According to ML-HSE06, La3Cr3Mo2WO18 (#33) has an ε_inf of 4.96.
According to ML-r2SCAN, Dy3Bi2Zn (#8) has an enthalpy of formation of -0.79 eV atom⁻¹.
According to ML-r2SCAN, IrSbSe (#29) (temperature: 300) has an isotopically pure average lattice thermal conductivity at 300 K (r2SCAN, BTE) of 17.3 W/m·K.
According to ML-r2SCAN, quasi-harmonic to first order, MgHfN2 (#42) has a mean linear thermal expansion coefficient at 300 K from r2SCAN of 8.0 ×10⁻⁶ K⁻¹.
According to ML-r2SCAN, a neutral missing copper atom (v_Cu) in IrCuIn2 (#67) (Cu-rich limit) has an energy of formation of 0.17 eV.
At the ML-r2SCAN level, amorphous 50.4In2O3–26.5B2O3–23SnO2 (mol%) (remark: a learned potential made the glass) shows a static relative permittivity of 12.9.
According to ML-r2SCAN+rVV10 with HSE06 band edges, tetragonal TiAl(110)/anti-Ruddlesden–Popper Ca4Bi2O(001) (remark: this method failed a lab check) has a Schottky barrier height for electrons of 0.53 eV.
According to ML-r2SCAN+rVV10 with HSE06 band edges, P42/mnm TaO2(110) on Cmc21 HfGeTe4(010) (remark: this method failed a lab check) has a Schottky barrier height for electrons of 0.33 eV.
According to ML-r2SCAN, Ti8ReFe7 (#221) has an enthalpy of formation of -0.22 eV atom⁻¹.
According to ML-r2SCAN+rVV10 with HSE06 band edges, nickel substituting for germanium (Ni_Ge) in PdGeS3 (#12) (in the growth regime where the defect forms most readily) (remark: further charges may be stable) has a formation energy with the Fermi level at midgap of 1.94 eV.
According to ML-r2SCAN, Pt3Pd2 (#166) has a modulus of elasticity in shear of 64 GPa.
According to ML-r2SCAN, Ca4AsI5 (#12) has an electron effective mass m* of 0.52 m_0.
At the ML-HSE06 with spin–orbit coupling level, the AlP0.0625As0.9375/GaAs interface on Al0.9375Ga0.0625As(001) (remark: this method failed a lab check) shows a conduction band offset of GaAs with respect to AlAs0.9375P0.0625 of -0.09 eV.
According to ML-r2SCAN+rVV10, ordered Na0.5Li0.5YTe2 (#10) has an electron effective mass m* of 0.45 m_0.
According to ML-r2SCAN on a learned potential's paths, fluorine vacancy diffusion in Ba14Sr14GdSe15O7F15 (#164) (ion charge: -1, path: the easiest) has a diffusion barrier of 1.35 eV.
According to ML-r2SCAN+rVV10, amorphous 87GeO2–13SnO2 (mol%) (remark: a learned potential made the glass) has a tensile modulus of 48.4 GPa.
According to ML-r2SCAN, the (101) face of C16H10ClCuN5O (#2) has a surface energy γ of 0.08 J/m^2.
At the ML model of the study of adsorption in HSE06 (starting from r2SCAN's structures) level, the (11-26) surface of TiMn6Ge6 (P6/mmm) shows a ΔE_ads(OH) at the HSE06 level of -1.03 eV.
According to ML-r2SCAN+U, LaCrIn2O6 (Amm2) (at 300 K) has an isotope-pure lattice thermal conductivity (LTC) of 6.4 W/m·K.
At the ML-r2SCAN+rVV10 with HSE06 band edges level, the orthorhombic ScAlO3(100)/cubic Rb2SnCl6(111) interface shows a valence band offset of ScAlO3 with respect to Rb2SnCl6 of 0.77 eV.
At the ML-r2SCAN level, YAgZn (#12) shows an ω_p of 4.15 eV.
According to ML-r2SCAN, BaCa2Pb2 (#129) has a ρ(300 K) of 70 uOhm cm.
At the ML-r2SCAN level, Sb4O5 (#137) shows an average linear thermal expansion coefficient at 300 K of 13.3 ×10⁻⁶ K⁻¹.
According to ML-r2SCAN, with HSE06's ε∞, NdPaO4 (#123) has a static dielectric constant κ of 22.5.
At the ML-HSE06 level, the (001) face of CsRbSnCl4 (#107) (from the bulk band edges) shows an ionization potential of 4.37 eV.
According to ML-r2SCAN, Sr2AcNbO6 (#148) has an electron effective mass m* of 1.12 m_0.
At the ML-DD-RSH-CAM level, arsenic substituting for tellurium (As_Te) in CuGa5Te8 (#5) (remark: further charges may be stable) shows a (0/-) thermodynamic transition level above the valence band edge of 0.06 eV.
At the ML-r2SCAN+rVV10 level, the SiO2(111) (α-cristobalite structure)–Pb(001) interface (remark: this method failed a lab check) shows a work of separation of 0.37 J/m^2.
At the ML-HSE06 level, RbAgCdTe2 (#119) shows a predicted energy gap of 1.60 eV.
At the ML-r2SCAN level, the (011) surface of Sc6Ta2C7 (C2) shows a surface energy γ of 1.84 J/m^2.
At the ML-r2SCAN with HSE06's shift level, amorphous 61.7HfO2–14.3Al2O3–24BaO (mol%) (remark: a learned potential made the glass; this method failed a lab check) shows a predicted Tauc band gap of 5.59 eV.
According to ML-HSE06, Au3Cr7O12 (P622) has a predicted energy gap of 2.65 eV.